Estimated by a model fitted to DFT

{"compound": "SiC", "space_group": "F-43m", "system": "Mg migration by the interstitial mechanism, 3C, charge +2", "method": "ML-predicted r2SCAN", "migration barrier [eV]": 2.54}
{"compound": "TiO2", "space_group": "P4_2/mnm", "system": "Cl–vacancy pair moving on the O sublattice, rutile, charge state +1", "method": "ML-predicted r2SCAN", "migration barrier [eV]": 2.45}